Surrogate-model predictions

Within ML-predicted r2SCAN+rVV10, rhombohedral indium fluoride (0001) covered by tetragonal zinc cyanamide (110) is found to have a work per unit area to separate the interface into two free surfaces of 0.48 J/m².

cubic SrN2O6 (100) covered by rock-salt magnesium oxide (100) was studied in ML-predicted r2SCAN+rVV10, where its work per unit area to separate the interface into two free surfaces equals 0.38 J/m².

Within ML-predicted r2SCAN+rVV10, cubic LaMg (100) covered by monoclinic Ni3Sn4 (001) is found to have a work per unit area to separate the interface into two free surfaces of 2.29 J/m².

hexagonal ruthenium (10-10) covered by MoSi2-type TaNi2 (110) was studied in ML-predicted r2SCAN+rVV10, where its work per unit area to separate the interface into two free surfaces equals 5.8 J/m².

Pnma Pt3Ge2(101) on Pnma ZrGe(001) was studied in ML-predicted r2SCAN+rVV10, where its work per unit area to separate the interface into two free surfaces equals 2.33 J/m².

hexagonal rhenium (10-11) covered by α-Ti3SiC2 (0001) was studied in ML-predicted r2SCAN+rVV10, where its work per unit area to separate the interface into two free surfaces equals 5.71 J/m².

orthorhombic FeAl6 (001) covered by hexagonal dysprosium (10-10) was studied in ML-predicted r2SCAN+rVV10, where its work per unit area to separate the interface into two free surfaces equals 2.94 J/m².

P213 CoSi(100) on I-4 ZnAl2Te4(100) was studied in ML-predicted r2SCAN+rVV10 (remark: this method failed a lab check: work of separation), where its work per unit area to separate the interface into two free surfaces equals 0.65 J/m².

orthorhombic Pd3B (110) covered by hexagonal Nb3Se4 (10-10) was studied in ML-predicted r2SCAN+rVV10, where its work per unit area to separate the interface into two free surfaces equals 1.73 J/m².

rhombohedral RbLaO2 (10-14) covered by half-Heusler VFeSb (110) was studied in ML-predicted r2SCAN+rVV10, where its work per unit area to separate the interface into two free surfaces equals 0.93 J/m².

rhombohedral NaRhO2 (10-14) covered by cubic magnesium ditelluride (100) was studied in ML-predicted r2SCAN+rVV10, where its work per unit area to separate the interface into two free surfaces equals 0.77 J/m².

Within ML-predicted r2SCAN+rVV10, Fm-3m Li2Te(110) on R-3m RbNdSe2(10-14) is found to have a work per unit area to separate the interface into two free surfaces of 0.46 J/m².

hexagonal sodium peroxide (0001) covered by hexagonal tantalum diboride (0001) was studied in ML-predicted r2SCAN+rVV10 (remark: this method failed a lab check: work of separation), where its work per unit area to separate the interface into two free surfaces equals 2.84 J/m².

AuCu3-type TmIn3 (111) covered by hexagonal vanadium aluminum carbide (0001) was studied in ML-predicted r2SCAN+rVV10, where its work per unit area to separate the interface into two free surfaces equals 3.3 J/m².

monoclinic Nb6C5 (11-1) covered by tetragonal MnIr (112) was studied in ML-predicted r2SCAN+rVV10, where its work per unit area to separate the interface into two free surfaces equals 3.85 J/m².

Within ML-predicted r2SCAN+rVV10, P-4m2 InGaAs2(112) [zincblende (110)] on Cmme Pb2OClF(010) is found to have a work per unit area to separate the interface into two free surfaces of 0.53 J/m².